Estimates, from a fitted model

ML-estimated C_12 [GPa]:
CsNiAsO4: 38.4
Si3In4 (space group P63/m): 39.3
Al4O: 64
O3SrTi0.7Zr0.3: 102
In8BAs2P7: 51
Cu3In: 102
In0.99Y0.01: 33.7
Ba(ClO3)2: 18.1